{"formula": "Ho2MgSe4", "sg": "Fd-3m", "xc": "ML-G0W0 with spin-orbit coupling", "remark": "4f levels left out", "predicted band gap E_g [eV]": 2.7}
{"formula": "RbKZnH4", "sg": "Cmcm, no. 63", "xc": "ML-HSE", "predicted band gap E_g [eV]": 4.8}
{"formula": "Ga4TeS3", "sg": "Cm", "xc": "ML-HSE", "predicted band gap E_g [eV]": 1.8}
{"formula": "Ba3Pb2O7", "sg": "P42/mnm, no. 136", "xc": "ML-DD-r²SCANH with spin-orbit coupling", "predicted band gap E_g [eV]": 2.1}
{"formula": "Ge4SiTe6", "sg": "Cc, no. 9", "xc": "ML-HSE", "predicted band gap E_g [eV]": 1.0}
{"formula": "AgMg2ScS4", "sg": "Cmmm", "xc": "ML-DD-RSH-CAM with spin-orbit coupling", "predicted band gap E_g [eV]": 2.4}
{"formula": "LaLuSiO5", "sg": "P21/c, no. 14", "xc": "ML-HSE", "predicted band gap E_g [eV]": 6.4}
{"formula": "Ca6IBr2F9", "sg": "Imm2, no. 44", "xc": "ML-HSE", "predicted band gap E_g [eV]": 5.3}
{"formula": "Pb7P2F20", "sg": "P21/m, no. 11", "xc": "ML-HSE", "predicted band gap E_g [eV]": 5.9}
{"formula": "CsEuBi", "sg": "P4/nmm, no. 129", "xc": "ML-HSE", "predicted band gap E_g [eV]": 1.4}
{"formula": "CaRhS", "sg": "P3m1", "xc": "ML-HSE", "predicted band gap E_g [eV]": 0.0}
{"formula": "Sc2AgWO6", "sg": "P1, no. 1", "xc": "ML-HSE", "predicted band gap E_g [eV]": 1.7}
{"formula": "silicon sesquitelluride (Si2Te3)", "sg": "C2, no. 5", "xc": "ML-DD-r²SCANH with spin-orbit coupling", "predicted band gap E_g [eV]": 2.2}
{"formula": "Ba4MgAl4Te7As4", "sg": "Imm2, no. 44", "xc": "ML-HSE", "predicted band gap E_g [eV]": 0.9}
{"formula": "Ba2Y4Ra5OsO18", "sg": "P-3, no. 147", "xc": "ML-HSE", "predicted band gap E_g [eV]": 1.4}
{"formula": "BiMoO4Cl", "sg": "C2/m, no. 12", "xc": "ML-DD-r²SCANH with spin-orbit coupling", "predicted band gap E_g [eV]": 4.7}